Surrogate-model predictions

[ML-predicted r2SCAN] GaP (F-43m), O_P–V_P pair with charge +2, zinc-blende: migration barrier = 2.69 eV
[ML-estimated HSE06] wurtzite AlN, Ni_Al-Ti_Al complex (remark: shallow levels aren't counted): -2/-3 level below the conduction band minimum = 0.12 eV
[ML-HSE06] 4H-SiC, 1NN complex of one Y atom in place of a host C atom with the Sc_Si substitutional defect: binding energy (attraction positive) for Sc_Si(0) + Y_C(+2) → Sc_Si–Y_C(+2) = 2.14 eV
[estimated HSE06] bixbyite In2O3 (Ia-3), one W atom in place of a host In atom with Mo at a site normally held by In as its nearest neighbour: binding energy with the Fermi level at the conduction band's bottom = -0.29 eV
[ML-estimated HSE06] wurtzite BeO, Zn_Be-H_i pair: charge-conserving binding energy for Zn_Be(-2) + H_i(-1) → Zn_Be–H_i(-3) = -0.45 eV
[ML-HSE06] sphalerite ZnTe, Ni occupying one Zn site and substitutional Mg on the Zn site on neighbouring sites (remark: shallow levels aren't counted): transition level below conduction band (-1/-2) = 0.43 eV
[ML-estimated HSE06] HfO2 (Pca21), Y_Hf-O_i complex: E_B (neutral) = 0.74 eV
[surrogate r2SCAN] ZrO2 (P21/c), Al migration by the interstitial mechanism, monoclinic, charge +3: migration energy = 2.22 eV
[ML-estimated HSE06] silicon, nearest-neighbor pair of a sodium atom at an interstitial site and a manganese interstitial: equilibrium binding energy at mid-gap = -0.05 eV
[surrogate HSE06] beta-Si3N4 (P63/m), Ga substituting for Si directly beside one Se atom in place of a host N atom (remark: shallow levels aren't counted): 0/-2 charge-state transition energy above the VBM = 5.23 eV
[ML-predicted r2SCAN] BN, Pd(i) [+1], hexagonal: migration enthalpy = 0.2 eV
[ML-predicted HSE06] InGaZnO4 (P2/m), Ta occupying one Zn site next to Zn substituting for Ga, an ordered alloy: charge-neutral pair binding energy = 2.91 eV